# Estimates from a network trained on simulations for real and hypothetical materials

- film of Hf(0001) on Ta3N5(011) (pseudobrookite structure): ML-r²SCAN+rVV10 with HSE06 band edges electron barrier 0.13 eV
- film of Bi(0001) on YVO4(100) (zircon structure): ML-r²SCAN+rVV10 with HSE06 band edges electron barrier 0.33 eV
- Co(0001) on Li2O(111) (antifluorite structure): ML-r²SCAN+rVV10 with HSE06 band edges electron barrier 5.21 eV
- film of Ti(0001) on NaTaO3(120) (orthorhombic perovskite structure): ML-r²SCAN+rVV10 with HSE06 band edges electron barrier -0.05 eV
- film of CuPd(110) on LiF(001) (rock salt structure): ML-r²SCAN+rVV10 with HSE06 band edges electron barrier 6.39 eV
- film of Fe(110) on YF3(010) (β-YF3 structure): ML-r²SCAN+rVV10 with HSE06 band edges electron barrier 3.59 eV
- Rh(111) on BP(110) (zinc blende structure): ML-r²SCAN+rVV10 with HSE06 band edges electron barrier 1.48 eV
- film of TiN(001) on Mg2SiO4(100) (olivine structure): ML-r²SCAN+rVV10 with HSE06 band edges electron barrier 2.12 eV